Calculated results with some random noise added

Task: estimate the approximate r2SCAN meta-GGA result for vacancy-assisted diffusion of substitutional zirconium on titanium sites in rock-salt CTi (remark: The C atoms round a vacancy of Ti can bond to each other in many ways, of which a search meets only some).
Answer: migration barrier in all three dimensions 5.24 eV

Q: What does approximate HSE06 hybrid DFT give for the boron-fluorine pair (BBe–FO) in wurtzite BeO (P6₃mc) (remark: B_Be–F_O(-3) can rearrange into a lower defect; B_Be–F_O(-4) can rearrange into a lower defect; B_Be–F_O(-4) may not be converged; B_Be–F_O can rearrange into a lower defect)?
A: The E_CBM - E(4-/3-) is 0.74 eV.

Task: estimate the approximate HSE06 hybrid DFT result for the boron-boron pair (BSi–BSi) in HfO₄Si (I4₁/amd) (remark: the host may rearrange around B_Si–B_Si(+1); a lower state of B_Si–B_Si(+1) may be missing).
Answer: binding energy of the complex for B_Si (q = 0) + B_Si (q = +1) -> (B_Si-B_Si) (q = +1) (positive if bound) 2.21 eV

Q: What does approximate HSE06 hybrid DFT give for the aluminum-vacancy pair (AlGa–VGa) in monoclinic Ga₂O₃ (remark: the host may rearrange around Al_Ga–v_Ga(-2); Al_Ga–v_Ga can rearrange into a lower defect; the host may rearrange around v_Ga(-2); v_Ga can rearrange into a lower defect)?
A: The binding energy of the complex for Al_Ga (q = 0) + v_Ga (q = -2) -> (Al_Ga-v_Ga) (q = -2) (positive if bound) is 0.43 eV.

Q: What does approximate HSE06 hybrid DFT give for Hf on Al's site next to Si on Al's site in θ-Al2O3 (C2/m)?
A: The binding energy of the complex for Hf_Al (q = -1) + Si_Al (q = -1) -> (Hf_Al-Si_Al) (q = -2) (positive if bound) is 1.52 eV.

Task: estimate the approximate HSE06 hybrid DFT result for Al on Zn's site next to a vacancy of S in zinc-blende ZnS (F-43m).
Answer: E(-/+) - E_VBM 2.63 eV

Q: What does approximate HSE06 hybrid DFT give for O migration by the vacancy mechanism in AlN (P63mc) (wurtzite, on N's site, paired with a vacancy of N, charge +2) (remark: The guest and the vacancy have formal charges of one sign, so they may repel, and be kept together only by the definition)?
A: The migration energy barrier Em parallel to the (0 0 1) plane is 4.49 eV.

Task: estimate the approximate HSE06 hybrid DFT result for the zirconium-vacancy pair (ZrHf–VO) in monoclinic HfO₂ (P2₁/c).
Answer: binding energy of the complex for Zr_Hf (q = 0) + v_O (q = +2) -> (Zr_Hf-v_O) (q = +2) (positive if bound) -0.1 eV

Q: What does approximate HSE06 hybrid DFT give for Al on Hf's site next to Si on Hf's site in HfZrO4 (Pc) (an ordered alloy) (remark: some electrons of Al_Hf–Si_Hf(-3) may be the host's own)?
A: The E(3-/-) - E_VBM is 4.32 eV.

Q: What does approximate r2SCAN meta-GGA give for vacancy-assisted diffusion of substitutional magnesium on tin sites in rutile O₂Sn (q=-6) (remark: r2SCAN's barrier changed by -0.51 eV from the smaller supercell to the larger, so it may not be converged in the cell's size; The guest and the vacancy have formal charges of one sign, so they may repel, and be kept together only by the definition; In r2SCAN a form with the empty site further from the guest, or the host further rearranged, lies up to 1.0 eV below the lowest compact form; In r2SCAN, at the lowest form, a mostly filled level lies 0.35 eV above the host's conduction edge, so with that method's gap the defect may not hold this charge there)?
A: The migration barrier in all three dimensions is 1.71 eV.

Task: estimate the approximate HSE06 hybrid DFT result for Be on In's site next to Si on In's site in zinc-blende InP (F-43m).
Answer: binding energy of the complex for EF at midgap (positive if bound) 0.07 eV

Q: What does approximate HSE06 hybrid DFT give for the strontium-strontium pair (SrLa–SrLa) in hexagonal La₂O₃?
A: The binding energy of the complex for Sr_La (q = -1) + Sr_La (q = -1) -> (Sr_La-Sr_La) (q = -2) (positive if bound) is 0.65 eV.

Task: estimate the approximate HSE06 hybrid DFT result for Mg on Ga's site next to interstitial H in wurtzite GaN (P63mc).
Answer: binding energy of the complex for neutral pair from neutral constituents (positive if bound) 4.27 eV

Q: What does approximate HSE06 hybrid DFT give for the sulfur-silicon pair (SC–SiC) in diamond (C)?
A: The binding energy of the complex for EF at the VBM (positive if bound) is -0.36 eV.

Task: estimate the approximate HSE06 hybrid DFT result for the hafnium-nitrogen pair (HfSi–NO) in low quartz (O₂Si) (remark: the host may rearrange around Hf_Si–N_O(+4); Hf_Si–N_O(+4) may not be converged).
Answer: binding energy of the complex for Hf_Si (q = 0) + N_O (q = +1) + 3 h⁺ -> (Hf_Si-N_O) (q = +4) (positive if bound) 1.64 eV

Task: estimate the approximate HSE06 hybrid DFT result for the lanthanum-titanium pair (LaZr–TiZr) in monoclinic O₂Zr (P2₁/c).
Answer: binding energy of the complex for neutral pair from neutral constituents (positive if bound) 0.28 eV

Q: What does approximate HSE06 hybrid DFT give for the oxygen-tellurium pair (OAs–TeAs) in AlAs (remark: the host may rearrange around O_As–Te_As(0))?
A: The E(0/2+) - E_VBM is 1.04 eV.

Q: What does approximate HSE06 hybrid DFT give for the magnesium-vacancy pair (MgSi–VSi) in 4H-CSi (remark: Mg_Si–v_Si(0) can rearrange into a lower defect; Mg_Si–v_Si(-1) can rearrange into a lower defect; the host may rearrange around Mg_Si–v_Si(-1); Mg_Si–v_Si can rearrange into a lower defect)?
A: The E(-/0) - E_VBM is 1.49 eV.

Q: What does approximate HSE06 hybrid DFT give for the hydrogen interstitial (Hᵢ) in beta-N₄Si₃?
A: The E(-/+) - E_VBM is 3.82 eV.

Task: estimate the approximate HSE06 hybrid DFT result for the aluminum-vacancy pair (AlB–VB) in h-BN (P6₃/mmc) (remark: Al_B–v_B(0) has rearranged away from the named sites).
Answer: E(-/0) - E_VBM 3.01 eV

Task: estimate the approximate HSE06 hybrid DFT result for N on O's site next to a vacancy of O in rhombohedral LaAlO3 (R-3c).
Answer: binding energy of the complex for neutral pair from neutral constituents (positive if bound) 3.02 eV

Task: estimate the approximate HSE06 hybrid DFT result for Hf on In's site next to Zr on In's site in bixbyite In2O3 (Ia-3).
Answer: binding energy of the complex for Hf_In (q = +1) + Zr_In (q = +1) -> (Hf_In-Zr_In) (q = +2) (positive if bound) -0.15 eV

Task: estimate the approximate HSE06 hybrid DFT result for the tantalum-vacancy pair (TaMo–VS) in molybdenite (MoS₂) (P6₃/mmc).
Answer: E(2-/-) - E_VBM 0.88 eV

Q: What does approximate r2SCAN meta-GGA give for Be migration by the vacancy mechanism in GaAs (F-43m) (zinc-blende, on Ga's site, paired with a vacancy of Ga, charge -4) (remark: The guest and the vacancy have formal charges of one sign, so they may repel, and be kept together only by the definition)?
A: The migration barrier in all three dimensions is 1.99 eV.

Task: estimate the approximate HSE06 hybrid DFT result for Ga on Ge's site next to N on O's site in rutile GeO2 (P42/mnm).
Answer: binding energy of the complex for Ga_Ge (q = -1) + N_O (q = 0) -> (Ga_Ge-N_O) (q = -1) (positive if bound) -0.33 eV